1. HfSnS in Pca21, (100) surface: ML-r2SCAN meta-GGA surface energy 0.64 J/m2
2. Ba$_{3}$Nb$_{2}$O$_{8}$ in I4$_{1}$/a, (211) facet: ML-r2SCAN meta-GGA surface energy 0.68 J/m2
3. Y$_{2}$Ti$_{2}$Zn$_{2}$O$_{9}$ in P4$_{2}$/n, (130) facet: ML-r2SCAN meta-GGA surface energy 1.17 J/m2
4. In$_{2}$CeS$_{3}$ in P2$_{1}$/m, (10-1) facet: ML-r2SCAN+rVV10 surface energy 0.33 J/m2
5. MnIrAg$_{7}$ in Fmm2, (133) facet: ML-r2SCAN meta-GGA surface energy 1.13 J/m2
6. Sm$_{3}$Hf$_{6}$Mg$_{6}$SnGe$_{2}$ in P1, (1-11) facet: ML-r2SCAN meta-GGA surface energy 1.32 J/m2
7. Ca$_{4}$B$_{6}$O$_{13}$ in I-43m, (110) facet: ML-r2SCAN meta-GGA surface energy 1.04 J/m2
8. Ni$_{24}$RuW$_{2}$ in P4$_{2}$nm, (100) facet: ML-r2SCAN meta-GGA surface energy 2.56 J/m2
9. Ca$_{2}$As$_{2}$O$_{7}$ in Fd-3m, (111) facet: ML-r2SCAN+U surface energy 1.05 J/m2
10. Na2HgGeSe4 in I-4, (110) surface: ML-r2SCAN meta-GGA surface energy 0.29 J/m2
11. Ca2PtZn2 in C2/m, (010) surface: ML-r2SCAN meta-GGA surface energy 0.84 J/m2
12. BaIn$_{2}$SnBi$_{2}$ in Pmc2$_{1}$, (110) facet: ML-r2SCAN+rVV10 surface energy 0.48 J/m2